Output of a DFT surrogate for possibly hypothetical materials (not calculations)

With ML-r2SCAN, we obtain for Rh2HfAl (I4/mmm, no. 139) a percentage of solar radiation absorbed by an opaque slab of 45.3 %.

Calculations on FeNCuGa (F-43m, no. 216) with ML-r2SCAN yield a percentage of solar radiation absorbed by an opaque slab of 47.8 %.

With ML-r2SCAN, we obtain for Mg2Ir5GaSi2 (P4/mbm, no. 127) a percentage of solar radiation absorbed by an opaque slab of 42.5 %.

Calculations on Hf2NbC2 (C2/c, no. 15) with ML-r2SCAN yield a percentage of solar radiation absorbed by an opaque slab of 49.7 %.

With ML-r2SCAN, we obtain for Zr5C3N2 (R-3m) a percentage of solar radiation absorbed by an opaque slab of 48.2 %.

With ML-r2SCAN, we obtain for Ru3Pt4W3 (P63/m, no. 176) a percentage of solar radiation absorbed by an opaque slab of 34.6 %.

Calculations on YPd2Al5 (Immm) with ML-r2SCAN yield a percentage of solar radiation absorbed by an opaque slab of 39.2 %.

Calculations on Mg2RhAu6 (C2/m, no. 12) with ML-r2SCAN yield a percentage of solar radiation absorbed by an opaque slab of 32.4 %.